Task: estimate the ML-r2SCAN+rVV10 with HSE06 band edges result for tetragonal NbTe₄ (100) on top of orthorhombic Sb₂S₃ (100) (remark: this method failed a lab check).
Answer: Schottky barrier height for electrons 0.78 eV

Q: What does ML-r2SCAN+rVV10 with HSE06 band edges give for P63/mmc Ta2AlC(0001) on P-3m1 BaMg2Bi2(0001) (remark: this method failed a lab check)?
A: The Schottky barrier height for electrons is 0.06 eV.

Task: estimate the ML-r2SCAN+rVV10 with HSE06 band edges result for hexagonal Pm (0001) on top of rhombohedral RbErS₂ (101̄4) (remark: this method failed a lab check; 4f levels left out).
Answer: Schottky barrier height for electrons 0.29 eV

Task: estimate the ML-r2SCAN+rVV10 with HSE06 band edges result for trigonal PtSe₂ (0001) on top of SiO₂ (101) (I4̄2d) (remark: this method failed a lab check).
Answer: Schottky barrier height for electrons 3.35 eV